Surrogate-model predictions

ML-estimated r2SCAN+rVV10 predicts that the C15 NdMg₂(100)/α-Al(100) interface has a W_sep of 2.1 J/m2.
ML-estimated r2SCAN+rVV10 gives the trigonal SiTe₂(0001)/hexagonal Pd₂Si(0001) interface a W_sep of 1.4 J/m2.
ML-estimated r2SCAN+rVV10 gives P63/mmc Cd(0001) on Pnma PtSi(011) a W_sep of 1.5 J/m2.
ML-estimated r2SCAN+rVV10 gives R-3m Ti5Al2C3(0001) on P63/mmc CaIn2P2(0001) (remark: this method failed a lab check: work of separation) a W_sep of 2.8 J/m2.
ML-estimated r2SCAN+rVV10 gives Pm-3m TmIn3(111) on Fm-3m RbCl(100) (remark: this method failed a lab check: work of separation) a W_sep of 0.4 J/m2.
ML-estimated r2SCAN+rVV10 gives Li(110) on a SnO₂(100) substrate (remark: this method failed a lab check: a work of adhesion's change between two substrates) a W_sep of 3 J/m2.
ML-estimated r2SCAN+rVV10 gives the rhombohedral HgIn(01-12)/orthorhombic YSi(010) interface a W_sep of 1.6 J/m2.
ML-estimated r2SCAN+rVV10 gives the orthorhombic InI(001)/rhombohedral KLaO₂(0001) interface a W_sep of 0.3 J/m2.
ML-estimated r2SCAN+rVV10 gives the cubic CoAl(110)/perovskite YScO₃(001) interface (remark: this method failed a lab check: work of separation) a W_sep of 1.6 J/m2.
ML-estimated r2SCAN+rVV10 gives the cubic SrMg(110)/rhombohedral RbSmO₂(0001) interface (remark: this method failed a lab check: work of separation) a W_sep of 0.2 J/m2.
ML-estimated r2SCAN+rVV10 gives the WC-type ZrTe(10-11)/cubic LaMg(111) interface a W_sep of 1.9 J/m2.
ML-estimated r2SCAN+rVV10 predicts that the orthorhombic RuB₂(110)/α-Ta(100) interface has a W_sep of 4.9 J/m2.
ML-estimated r2SCAN+rVV10 predicts that I41md TaP(001) on P63/mmc Os(0001) has a W_sep of 6.1 J/m2.
ML-estimated r2SCAN+rVV10 gives the cubic CoGa(110)/cubic ZnAl₂O₄(110) interface (remark: this method failed a lab check: work of separation) a W_sep of 1.1 J/m2.
ML-estimated r2SCAN+rVV10 predicts that Pm-3m Ba3SnO(110) on I4/mmm Pa(101) has a W_sep of 1.3 J/m2.
ML-estimated r2SCAN+rVV10 gives the fcc Co(100)/trigonal ZrS₂(0001) interface (remark: this method failed a lab check: work of separation) a W_sep of 1.6 J/m2.
ML-estimated r2SCAN+rVV10 gives the rhombohedral Ba₂BiSbO₆(0001)/4H SiC(0001)A interface a W_sep of 2.4 J/m2.
ML-estimated r2SCAN+rVV10 gives Pm-3m HoHg(110) on P63/mmc Zr2InN(0001) a W_sep of 2.8 J/m2.
ML-estimated r2SCAN+rVV10 gives Fm-3m NaI(110) on F-43m CdTe(110) a W_sep of 0.5 J/m2.
ML-estimated r2SCAN+rVV10 predicts that Pnma LaYO3(001) on Imma MgB7(010) has a W_sep of 2 J/m2.
ML-estimated r2SCAN+rVV10 predicts that the cubic Co₂MnSi(110)/tetragonal MoSi₂(110) interface has a W_sep of 4 J/m2.
ML-estimated r2SCAN+rVV10 gives the cubic YMg(100)/hexagonal YB₂(10-11) interface a W_sep of 2.2 J/m2.
ML-estimated r2SCAN+rVV10 predicts that the α-Ta(100)/orthorhombic SrH₂(001) interface (remark: this method failed a lab check: work of separation) has a W_sep of 1.6 J/m2.
ML-estimated r2SCAN+rVV10 predicts that the orthorhombic CaAg(111)/orthorhombic RuB₂(100) interface has a W_sep of 2.5 J/m2.
ML-estimated r2SCAN+rVV10 gives the fcc Co(100)/orthorhombic ZnSb(010) interface (remark: this method failed a lab check: work of separation) a W_sep of 2.3 J/m2.
ML-estimated r2SCAN+rVV10 predicts that the cubic LaMg₂(100)/cubic TaIr₃(100) interface has a W_sep of 3.8 J/m2.
ML-estimated r2SCAN+rVV10 gives the hexagonal MgB₂(10-11)/cubic TiRu(110) interface a W_sep of 4.1 J/m2.
ML-estimated r2SCAN+rVV10 predicts that the cubic RhSi(110)/rhombohedral AgScO₂(01-12) interface (remark: this method failed a lab check: work of separation) has a W_sep of 1.5 J/m2.
ML-estimated r2SCAN+rVV10 predicts that Pm-3m CuAu3(100) on R-3m RbTbSe2(10-11) (remark: this method failed a lab check: work of separation) has a W_sep of 0.9 J/m2.
ML-estimated r2SCAN+rVV10 gives the cubic YZn(110)/hexagonal MgB₂(10-11) interface a W_sep of 2.5 J/m2.
ML-estimated r2SCAN+rVV10 predicts that the D8m V₅Si₃(100)/orthorhombic CaTi₂O₄(001) interface has a W_sep of 2.4 J/m2.
ML-estimated r2SCAN+rVV10 predicts that the tetragonal Ti₅Si₄(001)/cubic Pd₃Sn(111) interface has a W_sep of 3.2 J/m2.